Surrogate-model predictions

ML-HSE06 predicts that the complex formed by a Zr atom occupying a Ti lattice site and a Na atom occupying a Sr lattice site in antiferrodistortive strontium titanate has a binding energy (positive if they attract) (between neutral defects) of 0.03 eV.
ML-predicted HSE06 gives Bi on C's site next to interstitial H in C in Fd-3m a binding energy (positive if they attract) (Bi_C(-1) + H_i(0) → Bi_C–H_i(-1)) of 0.9 eV.
surrogate HSE06 predicts that the complex formed by a Zn atom occupying an Al lattice site and a Li atom occupying an Al lattice site in α-alumina has a binding energy (positive if they attract) (Fermi level at mid-gap) of -0.94 eV.
surrogate HSE06 predicts that the complex formed by a Nb atom occupying a Si lattice site and an I atom occupying a N lattice site in disilicon dinitride oxide in Cmc2_1, no. 36 has a binding energy (positive if they attract) (Fermi level at the valence band's top) of -0.67 eV.
estimated HSE06 gives the complex formed by a Zn atom occupying a La lattice site and a Zn atom occupying a La lattice site in rhombohedral lanthanum aluminate in R-3c, no. 167 a binding energy (positive if they attract) (Fermi level at mid-gap) of 0.17 eV.
surrogate HSE06 predicts that the complex formed by F in an interstitial position and a Ti atom occupying a Ga lattice site in gallium nitride has a binding energy (positive if they attract) (Fermi level at the valence band's top) of -0.01 eV.
ML-predicted HSE06 gives the complex formed by Cu in an interstitial position and a Zn vacancy in zinc telluride a binding energy (positive if they attract) (v_Zn(-1) + Cu_i(+1) → v_Zn–Cu_i(0)) of 0.82 eV.
surrogate HSE06 predicts that the complex formed by Li in an interstitial position and C in an interstitial position in β-gallium oxide in C2/m, no. 12 has a binding energy (positive if they attract) (C_i(+1) + Li_i(+1) → C_i–Li_i(+2)) of -0.24 eV.
surrogate HSE06 predicts that the complex formed by a Se atom occupying a Si lattice site and a B atom occupying a Si lattice site in zinc-blende SiGe (an ordered alloy) has a binding energy (positive if they attract) (between neutral defects) of 1.11 eV.
estimated HSE06 predicts that the complex formed by an O vacancy and a Re atom occupying an In lattice site in bixbyite indium oxide in Ia-3, no. 206 has a binding energy (positive if they attract) (Re_In(+1) + v_O(+1) → Re_In–v_O(+2)) of 0.15 eV.
ML-HSE06 gives the complex formed by a Ga vacancy and an Y atom occupying an In lattice site in CuAu-I ordered InGaAs2 in P-4m2, no. 115 (an ordered alloy) a binding energy (positive if they attract) (Fermi level at the valence band's top) of 0.18 eV.
ML-predicted HSE06 gives the complex formed by C in an interstitial position and a Ge atom occupying a Hf lattice site in hafnium silicate in I4_1/amd, no. 141 a binding energy (positive if they attract) (between neutral defects) of 1.7 eV.